{"formula": "PSeSi", "sg": "C2", "case": "substitutional Pt impurity at the Si site (Pt_Si)", "xc": "ML-r2SCAN with HSE06 band edges", "remark": "further charges may be stable", "(+1/0) charge transition level above the VBM [eV]": 0.48}
{"formula": "Ba2Hf3O8", "sg": "P6_3mc", "case": "H interstitial defect (H_i)", "xc": "ML-DD-RSH-CAM", "remark": "further charges may be stable", "(+1/0) charge transition level above the VBM [eV]": 5.27}
{"formula": "B2Ba2CaO6", "sg": "C2/m", "case": "substitutional Si impurity at the B site (Si_B)", "xc": "ML-HSE", "remark": "further charges may be stable", "(+1/0) charge transition level above the VBM [eV]": 3.65}
{"formula": "Ca2MnNiS8Si2", "sg": "P2_1/m", "case": "substitutional Ir impurity at the Mn site (Ir_Mn)", "xc": "ML-r2SCAN with HSE06 band edges", "remark": "further charges may be stable", "(+1/0) charge transition level above the VBM [eV]": 0.95}